{"formula": "VCr2Mo5Ru2Pt2", "sg": "Pmmm, No. 47", "xc": "ML-r²SCAN", "average interband contribution to Im(ε) in the 800–2500 nm range": 70.0}
{"formula": "Y2RuIrAl", "sg": "Imm2", "xc": "ML-r²SCAN", "average interband contribution to Im(ε) in the 800–2500 nm range": 32.7}
{"formula": "Co2NiInN", "sg": "P4/mmm, No. 123", "xc": "ML-r²SCAN", "average interband contribution to Im(ε) in the 800–2500 nm range": 21.6}
{"formula": "Sc6CoCu2", "sg": "Immm", "xc": "ML-r²SCAN", "average interband contribution to Im(ε) in the 800–2500 nm range": 37.1}
{"formula": "Li2Tm4Ru3Rh3", "sg": "P-1, No. 2", "xc": "ML-r²SCAN", "average interband contribution to Im(ε) in the 800–2500 nm range": 45.8}
{"formula": "NaHfTaB4", "sg": "Pmma", "xc": "ML-r²SCAN", "average interband contribution to Im(ε) in the 800–2500 nm range": 22.0}
{"formula": "HfAg2Au3", "sg": "P6/mmm", "xc": "ML-r²SCAN", "average interband contribution to Im(ε) in the 800–2500 nm range": 36.9}
{"formula": "V3Ni4Si4", "sg": "Ama2, No. 40", "xc": "ML-r²SCAN", "average interband contribution to Im(ε) in the 800–2500 nm range": 36.1}
{"formula": "Ba3InPtRh2", "sg": "R-3m", "xc": "ML-r²SCAN", "average interband contribution to Im(ε) in the 800–2500 nm range": 20.5}
{"formula": "HoRhGe2", "sg": "Immm, No. 71", "xc": "ML-r²SCAN", "average interband contribution to Im(ε) in the 800–2500 nm range": 26.0}
{"formula": "ScAlCu10", "sg": "Pmmm, No. 47", "xc": "ML-r²SCAN", "average interband contribution to Im(ε) in the 800–2500 nm range": 43.5}
{"formula": "Ag8SiSb4", "sg": "Amm2", "xc": "ML-r²SCAN", "average interband contribution to Im(ε) in the 800–2500 nm range": 34.1}
{"formula": "ZrNi2Zn5", "sg": "Immm, No. 71", "xc": "ML-r²SCAN", "average interband contribution to Im(ε) in the 800–2500 nm range": 44.6}
{"formula": "full-Heusler Co2MnAs", "xc": "ML-r²SCAN", "average interband contribution to Im(ε) in the 800–2500 nm range": 7.6}
{"formula": "NbGaAl2", "sg": "P4/mmm, No. 123", "xc": "ML-r²SCAN", "average interband contribution to Im(ε) in the 800–2500 nm range": 20.8}
{"formula": "MgGa2Zr6", "sg": "P-6m2, No. 187", "xc": "ML-r²SCAN", "average interband contribution to Im(ε) in the 800–2500 nm range": 32.3}
{"formula": "Y2GaGe", "sg": "Amm2, No. 38", "xc": "ML-r²SCAN", "average interband contribution to Im(ε) in the 800–2500 nm range": 16.4}
{"formula": "Ca3Ag7Ga4", "sg": "P-62m, No. 189", "xc": "ML-r²SCAN", "average interband contribution to Im(ε) in the 800–2500 nm range": 48.6}
{"formula": "LiMg9Ni7Sn8", "sg": "Pmc2_1, No. 26", "xc": "ML-r²SCAN", "average interband contribution to Im(ε) in the 800–2500 nm range": 33.4}
{"formula": "Rh5Pt2", "sg": "C2/m, No. 12", "xc": "ML-r²SCAN", "average interband contribution to Im(ε) in the 800–2500 nm range": 73.2}
{"formula": "Hf2Ge2PdRh12", "sg": "P4/mmm, No. 123", "xc": "ML-r²SCAN", "average interband contribution to Im(ε) in the 800–2500 nm range": 61.2}
{"formula": "Sr5Ti5Zn5Pd4Pt6", "sg": "Fmmm, No. 69", "xc": "ML-r²SCAN", "average interband contribution to Im(ε) in the 800–2500 nm range": 33.7}
{"formula": "Ce8CN7", "sg": "Fm-3m, No. 225", "xc": "ML-r²SCAN", "average interband contribution to Im(ε) in the 800–2500 nm range": 12.1}
{"formula": "MgSnSe", "sg": "P3m1", "xc": "ML-r2SCAN+rVV10", "average interband contribution to Im(ε) in the 800–2500 nm range": 3.5}
{"formula": "V2Au3In6", "sg": "P-62m", "xc": "ML-r²SCAN", "average interband contribution to Im(ε) in the 800–2500 nm range": 47.8}
{"formula": "LuPdMn", "sg": "Pnma", "xc": "ML-r²SCAN", "average interband contribution to Im(ε) in the 800–2500 nm range": 37.9}
{"formula": "Ca3Au2As", "sg": "P-3m1", "xc": "ML-r²SCAN", "average interband contribution to Im(ε) in the 800–2500 nm range": 18.3}
{"formula": "BaCu5In7", "sg": "Imm2", "xc": "ML-r²SCAN", "average interband contribution to Im(ε) in the 800–2500 nm range": 59.5}
{"formula": "La2Pt4Mg3Al", "sg": "P-4m2, No. 115", "xc": "ML-r²SCAN", "average interband contribution to Im(ε) in the 800–2500 nm range": 41.9}
{"formula": "YTe2", "sg": "P-3m1", "xc": "ML-r2SCAN+rVV10", "average interband contribution to Im(ε) in the 800–2500 nm range": 6.5}
{"formula": "Pd2S9Al4", "sg": "P-3m1, No. 164", "xc": "ML-r²SCAN", "average interband contribution to Im(ε) in the 800–2500 nm range": 7.4}
{"formula": "Ti2BiAuIn2", "sg": "P-6m2, No. 187", "xc": "ML-r²SCAN", "average interband contribution to Im(ε) in the 800–2500 nm range": 36.5}